Machine-learning estimates for possibly hypothetical materials (not calculations):

Q: What does ML-r²SCAN give for an amorphous SiO2/HfO2 gate stack with 50% Mo–50% Ta oxide dipole layer (remark: a learned potential made the glass; this method failed a lab check; the HfO2 is largely crystalline)?
A: The Vth change is -0.286 V.

Task: estimate the ML-HSE06 + SOC result for the junction between In0.5625Al0.4375As0.9375P0.0625 and Al0.375Ga0.625As0.375Sb0.625 on AlAs0.5Sb0.5(001) (remark: this method failed a lab check).
Answer: valence band offset E_v(In0.5625Al0.4375As0.9375P0.0625) − E_v(Al0.375Ga0.625As0.375Sb0.625) -0.59 eV

Task: estimate the ML-r2SCAN+rVV10 result for monolayer Bi2Te3 on an IrO2(110) electrode.
Answer: unrelaxed work of separation W_sep 1.39 J/m2

Q: What does ML-r²SCAN give for Ru3PdAl4 (No. 47)?
A: The predicted E_g is 0.00 eV.